1. Co8La15Sn4Sr5 in Pmma: ML-r2SCAN meta-GGA E_form -0.26 eV/atom
2. AlCa3Ga2 in Fd-3m: ML-r2SCAN meta-GGA E_form -0.43 eV/atom
3. Bi2Cs2RbSc in Ibam: ML-r2SCAN+rVV10 E_form -0.70 eV/atom
4. Bi2S4Sc3Se9V6 in P3m1: ML-r2SCAN+D4 E_form -1.22 eV/atom
5. ordered Fe2P0.5As0.5 in P-62m: ML-r2SCAN meta-GGA E_form -0.12 eV/atom
6. ReW2Y in I-4m2: ML-r2SCAN meta-GGA E_form 0.06 eV/atom
7. GeSb2Se6 in C2/c: ML-r2SCAN+rVV10 E_form -0.20 eV/atom
8. GaO3Sb in R-3c: ML-r2SCAN+rVV10 E_form -1.60 eV/atom